Estimated by a model fitted to DFT

Crystal & Theory & Remark & Interfacial work of separation [J/m^2] \\
\hline
Pm-3m MgPd (111) on a P-3m1 BaMg2As2 (0001) substrate & ML-r2SCAN+rVV10 & this method failed a lab check: work of separation & 2.19 \\
Fm-3m TaC (100) on an I41/amd ZrSiO4 (110) substrate & ML-r2SCAN+rVV10 & this method failed a lab check: work of separation & 1.08 \\
Pmn21 Ag3PS4 (010) on a R-3m Bi2Te2Se (0001) substrate & ML-r2SCAN+rVV10 & - & 0.28 \\
Fm-3m Rh (110) on a Pnma Sr2Si (001) substrate & ML-r2SCAN+rVV10 & this method failed a lab check: work of separation & 2.83 \\
Fm-3m Rh (111) on a Pm-3m TmMg (110) substrate & ML-r2SCAN+rVV10 & - & 4.44 \\
Pn-3m Cu2O (110) on a F-43m ScNiBi (110) substrate & ML-r2SCAN+rVV10 & - & 2.23 \\
P4/mmm CoPt(100) on Fm-3m BaO(100) & ML-r2SCAN+rVV10 & this method failed a lab check: work of separation & 1.18 \\
Fm-3m GeTe (100) on a P-3m1 CaCd2As2 (10-11) substrate & ML-r2SCAN+rVV10 & - & 0.58 \\
F-43m ZnS (110) on a P-3m1 Mg3Nb6O11 (11-20) substrate & ML-r2SCAN+rVV10 & - & 1.07 \\
Fm-3m Co2MnAl (100) on a Fm-3m ErAs (100) substrate & ML-r2SCAN+rVV10 & - & 2.88 \\
Pm-3m YbPd(111) on Fm-3m CaO(100) & ML-r2SCAN+rVV10 & this method failed a lab check: work of separation & 1.04 \\
Fm-3m YB12(110) on Fm-3m CdF2(110) & ML-r2SCAN+rVV10 & this method failed a lab check: work of separation & 2.18 \\